{"compound": "MgTi5Ca4", "space_group": "No. 123", "method": "ML-r2SCAN", "color coordinate L*": 79.3}
{"compound": "MgAlZn3", "space_group": "No. 63", "method": "ML-r2SCAN", "450 nm reflectance [%]": 79.3}